ML-DD-r²SCANH with spin-orbit coupling predicts that NaCdAlF₆ (Pnma, #62) has a predicted band-gap energy of 10.8 eV.